Estimates for ideal, clean interfaces

According to surrogate r²SCAN+rVV10, Fm-3m Ni(111) on R-3 Ba2BiSbO6(11-20) (remark: this method failed a lab check: work of separation) has a work of interfacial separation of 1.7 J m⁻².